Surrogate-model predictions

With ML-predicted HSE, we obtain for a pair made of a carbon substitutional on silicon and a sodium substitutional on silicon (C_Si–Na_Si) in low quartz (silica) a binding energy for (C_Si-Na_Si)^{+1} formed from C_Si^{0} + Na_Si^{+1} (energy cost of separating the pair) of 1.79 eV.
With surrogate HSE, we obtain for a pair made of a calcium substitutional on lanthanum and a molybdenum substitutional on aluminum (Ca_La–Mo_Al) in rhombohedral perovskite lanthanum aluminate a binding energy for E_F at the CBM (energy cost of separating the pair) of -0.01 eV.
Calculations on a vacancy of Ge next to interstitial Cl in rutile GeO2 (P42/mnm) with estimated HSE yield a binding energy for (Vac_Ge-Cl_i)^{+3} formed from Vac_Ge^{0} + Cl_i^{+2} + h⁺ (energy cost of separating the pair) of 3.2 eV.
Calculations on a pair made of a sodium substitutional on yttrium and the yttrium self-interstitial (Na_Y–Y_i) in cubic yttrium oxide with ML-estimated HSE yield a binding energy for (Na_Y-Y_i)^{+1} formed from Na_Y^{-2} + Y_i^{+3} (energy cost of separating the pair) of 2.71 eV.